Predictions of a model fitted to DFT for materials that may not exist (not calculations).

We ran ML-r2SCAN+rVV10 on ordered Mg$_{0.125}$Cd$_{0.875}$Se in Ibam, orthorhombic and found that its electron effective mass is 0.131 m_0.
We ran ML-r2SCAN meta-GGA on a neutral Y vacancy in Y2SiO5 in C2/c (Y-rich) and found that its formation energy E$_{f}$ is 14.29 eV.